Machine-learning estimates, not calculations

Crystal, System, Functional, Remark, Transition level above valence band (+4/+3) [eV]
m-HfO2, complex formed by a N substitutional on O and a N substitutional on O, surrogate HSE06 hybrid DFT, shallow levels aren't counted, 1.28